## SrIF (P4/nmm)
ML-r²SCAN+rVV10 shifted to the HSE06 gap results
refractive index at 589 nm (across c): 1.94

## La2Zr2O5Te2 (#139)
ML-r²SCAN shifted to the HSE06 gap+SOC results
refractive index at 589 nm (across c): 2.70